# Neural-network predictions

Formula & Method & Remark & Electron Schottky barrier [eV] \\
\hline
Ir(100) contact to ML WS$_{2}$ & ML-r2SCAN+rVV10 with HSE06 band edges & this method failed a lab check & 0.94 \\
Tl(10-10) contact to ML BiOBr & ML-r2SCAN+rVV10 with HSE06 band edges & this method failed a lab check & -0.48 \\
NbN(100) contact to ML SnS & ML-r2SCAN+rVV10 with HSE06 band edges & this method failed a lab check & 0.53 \\
AuAl$_{2}$(111) contact to ML Bi$_{2}$Se$_{3}$ & ML-r2SCAN+rVV10 with HSE06 band edges & this method failed a lab check & -0.89 \\
TaS$_{2}$ contact to ML MoSi$_{2}$N$_{4}$ & ML-r2SCAN+rVV10 with HSE06 band edges & this method failed a lab check & 1.99 \\
Ta(110) contact to ML BiOI & ML-r2SCAN+rVV10 with HSE06 band edges & this method failed a lab check & -0.63 \\
graphite contact to ML MoSi$_{2}$N$_{4}$ & ML-r2SCAN+rVV10 with HSE06 band edges & this method failed a lab check & 0.98 \\
As(01-12) contact to ML MoSi$_{2}$N$_{4}$ & ML-r2SCAN+rVV10 with HSE06 band edges & this method failed a lab check & 0.78 \\
TiSe$_{2}$ contact to ML Bi$_{2}$Se$_{3}$ & ML-r2SCAN+rVV10 with HSE06 band edges & this method failed a lab check & 0.00 \\
Nb$_{2}$CS$_{2}$ contact to ML SnS & ML-r2SCAN+rVV10 with HSE06 band edges & this method failed a lab check & 1.90 \\
Rh(110) contact to ML WSSe (S side down) & ML-r2SCAN+rVV10 with HSE06 band edges & this method failed a lab check & 0.77 \\
monolayer InSe on TaSe2 & ML-r2SCAN+rVV10 with HSE06 band edges & this method failed a lab check & 1.41 \\